Within ML-r2SCAN+rVV10, a-La₂O₃-SnO₂-Na₂O (33.6 mol% La₂O₃ and 3.4 mol% Na₂O, balance SnO₂) (remark: a learned potential made the glass) is found to have a gravimetric density of 6.2 g/cm^3. amorphous B54Hf36Ba10 oxide was studied in ML-r2SCAN+rVV10 (remark: a learned potential made the glass), where its gravimetric density equals 5.4 g/cm^3. amorphous Ir₉Ni₅₉Si₃₂ alloy was studied in ML-r2SCAN (remark: a learned potential made the glass), where its gravimetric density equals 8.8 g/cm^3. a-Al₂O₃-P₂O₅ (34 mol% P₂O₅, balance Al₂O₃) was studied in ML-r2SCAN+rVV10 (remark: a learned potential made the glass), where its gravimetric density equals 2.8 g/cm^3. Within ML-r2SCAN+rVV10, a-SiO₂-GeO₂-B₂O₃-ZrO₂ (18.7 mol% GeO₂, 7.3 mol% ZrO₂ and 3.6 mol% B₂O₃, balance SiO₂) (remark: a learned potential made the glass) is found to have a gravimetric density of 2.6 g/cm^3. amorphous Y28Sb4Te68 was studied in ML-r2SCAN+rVV10 (remark: a learned potential made the glass), where its gravimetric density equals 5.5 g/cm^3. amorphous Al51Fe45Ti4 oxide was studied in ML-r2SCAN+rVV10 (remark: a learned potential made the glass), where its gravimetric density equals 4.0 g/cm^3. Within ML-r2SCAN+rVV10, amorphous Ga₂O₃-doped ZrO₂ (16.3 mol% Ga₂O₃) (remark: a learned potential made the glass) is found to have a gravimetric density of 5.4 g/cm^3. amorphous B₃₄Fe₅₃Mo₁₃ alloy was studied in ML-r2SCAN (remark: a learned potential made the glass), where its gravimetric density equals 7.5 g/cm^3. amorphous Sn52Mg33Ga15 oxide was studied in ML-r2SCAN+rVV10 (remark: a learned potential made the glass), where its gravimetric density equals 5.6 g/cm^3. a-Hf₀.₆₈Zr₀.₂₆Al₀.₀₆OxNy (N/(N+O) = 0.37) was studied in ML-r2SCAN+rVV10 (remark: a learned potential made the glass), where its gravimetric density equals 8.5 g/cm^3. a-Si₀.₉Al₀.₁OxNy (N/(N+O) = 0.6) was studied in ML-r2SCAN+rVV10 (remark: a learned potential made the glass), where its gravimetric density equals 2.9 g/cm^3. Within ML-r2SCAN+rVV10, amorphous La33Mg27Al24Sc16 oxide (remark: a learned potential made the glass) is found to have a gravimetric density of 4.6 g/cm^3. Within ML-r2SCAN+rVV10, amorphous W69Al27Zr4 oxynitride with 59% N (remark: a learned potential made the glass) is found to have a gravimetric density of 7.5 g/cm^3. amorphous As57Al19W17S7 was studied in ML-r2SCAN+rVV10 (remark: a learned potential made the glass), where its gravimetric density equals 6.2 g/cm^3. a-Nb₂O₅-HfO₂-ZnO (30.7 mol% Nb₂O₅ and 27.5 mol% ZnO, balance HfO₂) was studied in ML-r2SCAN+rVV10 (remark: a learned potential made the glass), where its gravimetric density equals 6.2 g/cm^3. a-SiO₂-B₂O₃-ZrO₂-GeO₂ (13.5 mol% ZrO₂, 12.4 mol% B₂O₃ and 7.9 mol% GeO₂, balance SiO₂) was studied in ML-r2SCAN+rVV10 (remark: a learned potential made the glass), where its gravimetric density equals 2.6 g/cm^3. Within ML-r2SCAN+rVV10, a-Al₂O₃-HfO₂ (48.1 mol% Al₂O₃, balance HfO₂) (remark: a learned potential made the glass) is found to have a gravimetric density of 5.9 g/cm^3. Within ML-r2SCAN, amorphous Si80P13Nb7 (remark: a learned potential made the glass) is found to have a gravimetric density of 3.7 g/cm^3. Within ML-r2SCAN+rVV10, a-K₂O-WO₃-MgO (34.8 mol% MgO and 24.2 mol% K₂O, balance WO₃) (remark: a learned potential made the glass) is found to have a gravimetric density of 4.3 g/cm^3. a-Ga₇Se₇Te₈₆ was studied in ML-r2SCAN+rVV10 (remark: a learned potential made the glass), where its gravimetric density equals 5.6 g/cm^3. amorphous Na81Mg19 oxynitride with 18% N was studied in ML-r2SCAN+rVV10 (remark: a learned potential made the glass), where its gravimetric density equals 2.7 g/cm^3. Within ML-r2SCAN, amorphous Fe60Ti32Hf8 (remark: a learned potential made the glass) is found to have a gravimetric density of 7.4 g/cm^3. Within ML-r2SCAN+rVV10, a-Sn₀.₈₃Ti₀.₁₇O₂ (remark: a learned potential made the glass) is found to have a gravimetric density of 6.2 g/cm^3. amorphous Cu₁₁Fe₇₆Ta₁₃ alloy was studied in ML-r2SCAN (remark: a learned potential made the glass), where its gravimetric density equals 9.5 g/cm^3. Within ML-r2SCAN+rVV10, a-Ag₄Sb₃₁Se₆₅ (remark: a learned potential made the glass) is found to have a gravimetric density of 5.3 g/cm^3. amorphous Co30Ta28Hf27La15 oxide was studied in ML-r2SCAN+rVV10 (remark: a learned potential made the glass), where its gravimetric density equals 7.6 g/cm^3. a-Zn₀.₈₅P₀.₁₅O₁.₂₂₅ was studied in ML-r2SCAN+rVV10 (remark: a learned potential made the glass), where its gravimetric density equals 4.9 g/cm^3. a-Sn₀.₆Ga₀.₂₇In₀.₁₃O₁.₈ was studied in ML-r2SCAN+rVV10 (remark: a learned potential made the glass), where its gravimetric density equals 6.4 g/cm^3. Within ML-r2SCAN+rVV10, a-Si₀.₈₁Ge₀.₁₉OxNy (N/(N+O) = 0.58) (remark: a learned potential made the glass) is found to have a gravimetric density of 3.1 g/cm^3. a-B₀.₂Se₀.₈ was studied in ML-r2SCAN+rVV10 (remark: a learned potential made the glass), where its gravimetric density equals 3.9 g/cm^3. a-La₂O₃-HfO₂-Al₂O₃ (32.1 mol% La₂O₃ and 17.2 mol% Al₂O₃, balance HfO₂) was studied in ML-r2SCAN+rVV10 (remark: a learned potential made the glass), where its gravimetric density equals 6.7 g/cm^3.